ML-r2SCAN+rVV10 shifted to the HSE06 gap predicts that Rb2BeBiH (P2_1/m) has a long-wavelength birefringence of 0.50.
ML-r2SCAN shifted to the HSE06 gap gives K2Ba3Mg2H12 (R-3m) a long-wavelength birefringence of 0.0157.
ML-r2SCAN+U shifted to the HSE06 gap predicts that Ca16V15MoO48 (P-1) has a long-wavelength birefringence of 0.28.
ML-r2SCAN+rVV10 shifted to the HSE06 gap predicts that Ba2ScNpSe6 (P21/c) has a long-wavelength birefringence of 0.122.
ML-r2SCAN shifted to the HSE06 gap predicts that ordered Sr3.5Ca0.5BO9 (Pna2_1) has a long-wavelength birefringence of 0.038.
ML-r2SCAN shifted to the HSE06 gap gives silver gallium telluride (I-42d) a long-wavelength birefringence of 0.0136.
ML-r2SCAN shifted to the HSE06 gap predicts that neodymium tantalate (C2/c) has a long-wavelength birefringence of 0.089.
ML-r2SCAN+U shifted to the HSE06 gap gives Mg2Zn2NiO5 (R-3m) a long-wavelength birefringence of 0.0084.